Machine-learning estimates, not calculations

Calculations on a nearest-neighbor pair of substitutional Ti on the La sublattice and In substituting for Al in rhombohedral LaAlO3 with ML-HSE06 yield a pair binding energy for a Fermi level at the valence band's top of 0.18 eV.
With surrogate HSE06, we obtain for a nearest-neighbor pair of a Cu_i interstitial and Be replacing an In atom in bixbyite In2O3 a binding energy at E_F = mid-gap of 1.92 eV.
With ML-HSE06, we obtain for one Sc atom in place of a host Ga atom paired with Zn occupying one Ga site at nearest-neighbour distance in zinc-blende GaAs a fixed-charge binding energy (q = -1) of 0.01 eV.
Calculations on the 0 state of Fe substituting Si and migrating via a Si vacancy in SiC (P63mc) (4H) with estimated r2SCAN yield an activation energy for migration of 4.69 eV.